Surrogate-model predictions

film of cubic BaMoO$_{3}$(111) on tetragonal Ti$_{3}$Ge(101) by ML-predicted r2SCAN+rVV10 => work of separation 3 J/m²